Output of a DFT surrogate for real and hypothetical materials (not simulated directly):

formula, method, remark, electron barrier [eV]
Pd2B on GaN(0001), ML-r2SCAN with HSE06 band edges, this method failed a lab check, 1.27